Approximate values: calculated results with some random noise added.

This section concerns Hf on La's site next to Si on La's site in hexagonal La2O3 (P-3m1) (remark: the host may rearrange around Hf_La–Si_La(+4)), whose transition level above valence band (+4/+2) in approximate HSE06 is 0.39 eV.
With approximate PBE0, the transition level above valence band (0/-1) for the Hf_Al–V_O center in rhombohedral perovskite lanthanum aluminium oxide is about 5.41 eV.
Entry for the O_i–O_i center in β-gallium sesquioxide (C2/m): approximate HSE06 transition level above valence band (0/-2) = 3.27 eV.
Q: What is the approximate HSE06 transition level above valence band (-1/-2) for Mg on B's site next to a vacancy of N in BN (F-43m)? A: 5.79 eV.
Note on the C_Si–Ga_Si center in α-quartz silicon(IV) oxide: transition level above valence band (0/-1) with approximate PBE0 is 2.4 eV.
For reference, the approximate r²SCAN transition level above valence band (+2/+1) for P on C's site next to vanadium (V, which isn't a vacancy) on Si's site in 4H-SiC (P63mc) is about 0.0 eV.
Applied to V_La in rhombohedral perovskite lanthanum aluminium oxide, approximate PBE0 gives the transition level above valence band (0/-1) as about 0.57 eV.
In this work, the transition level above valence band (0/-2) for the Ga_Si–H_i center in alpha-quartz silicon(IV) oxide (P3221) at the approximate r²SCAN level is 5.29 eV.
